- K₂HfSnSe₄ (Cmmm, #65): ML-r2SCAN+rVV10 predicted band gap 0.47 eV
- Sc₅C₃As (Cmcm, #63): ML-r2SCAN predicted band gap 0.00 eV
- Ca₃Ga₃Ge₂SbO₁₄ (P1, #1): ML-r2SCAN predicted band gap 3.72 eV
- La₆CuAg (I4/mmm, #139): ML-r2SCAN predicted band gap 0.00 eV
- La₄CoPd (P2₁/m, #11): ML-r2SCAN predicted band gap 0.00 eV
- Co2Cu3 (R-3m): ML-r2SCAN+rVV10 predicted band gap 0.00 eV
- Ti₅Hf (P4/mmm, #123): ML-r2SCAN predicted band gap 0.00 eV
- Mg₂Ru₃O₈ (P1̄, #2): ML-r2SCAN predicted band gap 0.24 eV